Surrogate-model predictions

PtSn$_{2}$(110) (Fm$\bar{3}$m) covered by Ta$_{5}$N$_{6}$(0001) (P6$_{3}$/mcm) was studied in estimated r2SCAN+rVV10, where its separation work equals 2.33 J/m2.
NaCl(100) (Fm$\bar{3}$m) covered by ScS(100) (Fm$\bar{3}$m) was studied in estimated r2SCAN+rVV10 (remark: this method failed a lab check: work of separation), where its separation work equals 0.2 J/m2.
Within estimated r2SCAN+rVV10, YP(100) (Fm$\bar{3}$m) covered by Pt$_{2}$Si$_{3}$(0001) (P6$_{3}$/mmc) is found to have a separation work of 1.78 J/m2.
CaAg(001) (Cmcm) covered by ThRh$_{3}$(100) (Pm$\bar{3}$m) was studied in estimated r2SCAN+rVV10, where its separation work equals 2.9 J/m2.
PbO(100) (Pbcm) covered by ZrTe(10$\bar{1}$1) (P$\bar{6}$m2) was studied in estimated r2SCAN+rVV10 (remark: this method failed a lab check: work of separation), where its separation work equals 0.76 J/m2.
TiAlN$_{2}$(110) (P4/mmm) [rock salt (100)] covered by NbRu(101) (P4/mmm) was studied in estimated r2SCAN+rVV10, where its separation work equals 3.15 J/m2.
Ti$_{3}$Al(10$\bar{1}$0) (P6$_{3}$/mmc) covered by Ta$_{2}$GaC(0001) (P6$_{3}$/mmc) was studied in estimated r2SCAN+rVV10, where its separation work equals 4.68 J/m2.
a film of Sn(100) on TiAl-terminated Ti$_{3}$AlN(111) was studied in estimated r2SCAN+rVV10 (remark: this method has passed no lab check, and failed one on pairs that react), where its ideal work of separation (W$_{sep}$) equals 2.65 J/m2.
Within estimated r2SCAN+rVV10, Fm-3m Ni(100) on Cmcm HfGe2(010) is found to have a separation work of 3.88 J/m2.
Within estimated r2SCAN+rVV10, Fdd2 Y3Ge5(001) on Pm-3m BaZrO3(100) (remark: this method failed a lab check: work of separation) is found to have a separation work of 1.17 J/m2.
PrSF(001) (P4/nmm) covered by W(110) (Im$\bar{3}$m) was studied in estimated r2SCAN+rVV10 (remark: this method failed a lab check: work of separation), where its separation work equals 1.91 J/m2.
Fm-3m LaSb(100) on Fm-3m Pt(110) was studied in estimated r2SCAN+rVV10, where its separation work equals 3.07 J/m2.
CdSe(10$\bar{1}$0) (P6$_{3}$mc) covered by YSi(111) (Cmcm) was studied in estimated r2SCAN+rVV10 (remark: this method failed a lab check: work of separation), where its separation work equals 0.97 J/m2.
ZrGeO$_{4}$(001) (I4$_{1}$/a) covered by Ba$_{2}$ZrS$_{4}$(001) (I4/mmm) was studied in estimated r2SCAN+rVV10, where its separation work equals 0.81 J/m2.
a film of Ti(0001) on YVO$_{4}$(100) was studied in estimated r2SCAN+rVV10 (remark: this method failed a lab check: a work of adhesion's change between two substrates), where its ideal work of separation (W$_{sep}$) equals 2.9 J/m2.
Y$_{4}$C$_{5}$(100) (Pbam) covered by Pt$_{6}$Si$_{5}$(001) (P2$_{1}$/m) was studied in estimated r2SCAN+rVV10, where its separation work equals 2.67 J/m2.
Within estimated r2SCAN+rVV10, Pm-3m TlCl(100) on Fm-3m CaO(100) is found to have a separation work of 0.28 J/m2.
P63/mmc Ti2AlN(0001) on Pnma Ni2Si(100) was studied in estimated r2SCAN+rVV10, where its separation work equals 4.82 J/m2.
ZnAl$_{2}$O$_{4}$(100) (Fd$\bar{3}$m) covered by TbZn(100) (Pm$\bar{3}$m) was studied in estimated r2SCAN+rVV10 (remark: this method failed a lab check: work of separation), where its separation work equals 3.51 J/m2.
P63mc KSnAs(10-10) on P4/nmm AgLaOS(001) was studied in estimated r2SCAN+rVV10, where its separation work equals 1.19 J/m2.
Within estimated r2SCAN+rVV10, Ag$_{2}$BaS$_{2}$(10$\bar{1}$1) (P$\bar{3}$m1) covered by SnS(100) (Pnma) is found to have a separation work of 0.46 J/m2.
Within estimated r2SCAN+rVV10, AlInP$_{2}$(100) (P$\bar{4}$m2) [zincblende (110)] covered by Fe$_{3}$Si(110) (Fm$\bar{3}$m) (remark: this method failed a lab check: work of separation) is found to have a separation work of 2.36 J/m2.
MgGeN$_{2}$(010) (Pna2$_{1}$) covered by Ir(100) (Fm$\bar{3}$m) was studied in estimated r2SCAN+rVV10 (remark: this method failed a lab check: work of separation), where its separation work equals 3.06 J/m2.
a film of Ru(0001) on Al-terminated Ti$_{3}$AlC$_{2}$(0001) was studied in estimated r2SCAN+rVV10 (remark: this method has passed no lab check, and failed one on pairs that react), where its ideal work of separation (W$_{sep}$) equals 4.5 J/m2.
InSe(0001) (P6$_{3}$/mmc) covered by CaSnF$_{6}$(01$\bar{1}$2) (R$\bar{3}$) was studied in estimated r2SCAN+rVV10, where its separation work equals 0.15 J/m2.
Within estimated r2SCAN+rVV10, P6/mmm TaB2(10-12) on Im-3m Li(110) is found to have a separation work of 2.58 J/m2.
NdB$_{3}$O$_{6}$(10$\bar{1}$) (C2/c) covered by CdS(100) (F$\bar{4}$3m) was studied in estimated r2SCAN+rVV10, where its separation work equals 0.5 J/m2.
a film of Hf(0001) on B-terminated NbB$_{2}$(0001) was studied in estimated r2SCAN+rVV10 (remark: this method has passed no lab check, and failed one on pairs that react), where its ideal work of separation (W$_{sep}$) equals 7.2 J/m2.
Within estimated r2SCAN+rVV10, Sr$_{2}$ZnN$_{2}$(001) (I4/mmm) covered by ThIr$_{5}$(10$\bar{1}$0) (P6/mmm) (remark: this method failed a lab check: work of separation) is found to have a separation work of 1.79 J/m2.
Cmc21 MoP2(111) on I4/mmm Cs2HgO2(101) was studied in estimated r2SCAN+rVV10 (remark: this method failed a lab check: work of separation), where its separation work equals 0.33 J/m2.
Within estimated r2SCAN+rVV10, SiO$_{2}$(10$\bar{1}$0) (P3$_{2}$21) covered by DyH$_{2}$(111) (Fm$\bar{3}$m) (remark: this method failed a lab check: work of separation) is found to have a separation work of 2.73 J/m2.
Fm-3m Rb2PbCl6(110) on Fd-3m ZnAl2S4(110) was studied in estimated r2SCAN+rVV10, where its separation work equals 0.64 J/m2.